Approximate values from a learned model for materials that may not exist (not simulated directly)

Crystal & Space group & Case & Method & Result \\
\hline
Nb$_{2}$MnO$_{6}$ & #14 & - & ML-r²SCAN + SOC & conduction-band spin-splitting coefficient α 0.0000 eV Å \\
RuSr & #221 & - & ML-r2SCAN meta-GGA & E 57 GPa \\
ZnCu$_{2}$Zr$_{2}$ & #127 & - & ML-r²SCAN+rVV10 & E 133 GPa \\
Rb$_{2}$BaC$_{2}$O$_{6}$ & #166 & - & ML-r²SCAN shifted to the HSE06 gap & Abbe coefficient 63 \\
Zn$_{3}$LaAs$_{3}$(001) slab & #62 & - & ML-r²SCAN+rVV10 & mean in-plane tensile surface stress 0.11 N/m \\
Ca2GaAu3Fe4 & P-4m2 & - & ML-r2SCAN meta-GGA & product of resistivity and electron mean free path along the least favourable axis 34.8 ×10⁻¹⁶ Ω m² \\
Mg15Mn & P-6m2 & neutral Mg vacancy, Mg-rich & ML-r2SCAN meta-GGA & variation of the total magnetic moment 0.03 Bohr magnetons \\
SnGa$_{2}$S & #122 & at 300 kelvin & ML-r²SCAN+rVV10 & percentage of lattice thermal conductivity from wave-like tunnelling 1.8 \\
Pt$_{3}$Ba$_{2}$O$_{8}$ & #166 & - & ML-r²SCAN shifted to the HSE06 gap & ordinary-ray index of refraction at a wavelength of 589 nm 2.39 \\
Au$_{9}$Mn$_{3}$La$_{2}$Sb$_{7}$ & #174 & - & ML-r2SCAN meta-GGA & μ$_{0M}$ 0.008 T \\
Sn$_{4}$PdCoSr$_{2}$ & #38 & - & ML-r2SCAN meta-GGA & average interband contribution to Im(ε) in the 800–2500 nm range 24.3 \\
C$_{22}$H$_{24}$W$_{4}$O$_{8}$ & #2 & - & ML-r2SCAN meta-GGA & r2SCAN gap without SOC 2.43 eV \\